These calculated values have been blurred a little, so none is exact

HfO2 in Pca21, C on O's site next to Ti on Hf's site
functional: approximate hybrid DFT (HSE06)
transition level above valence band (+2/-2): 3.16 eV